Calculated results with some random noise added

## wurtzite AlN in P63mc, oxygen on the nitrogen site beside lithium substituting for aluminum
approximate HSE06 results
binding energy for Li_Al(-1) + O_N(+1) → Li_Al–O_N(0): 1.49 eV

## bulk 2H-MoS2, single Ti atom replacing Mo adjacent to the H_i defect
approximate HSE06 results
binding energy for Ti_Mo(-2) + H_i(+1) → Ti_Mo–H_i(-1): 0.49 eV